Surrogate-model predictions for materials that may not exist (not calculations).

Sr5CdS6 (C2/m) was studied in ML-DFT (r2SCAN), where its universal anisotropy index equals 0.273.
ordered Zr0.5Hf0.5Zn (Amm2) was studied in ML-DFT (r2SCAN), where its elastic constant (C44) equals 67.1 GPa.
spinel Dy2CdS4 was studied in ML-DFT (r2SCAN), where its birefringence equals 0.000.
LaY2Ni2 (Cmcm) was studied in ML-DFT (r2SCAN), where its lead of parallel spins over the best other order equals 1 meV per magnetic atom.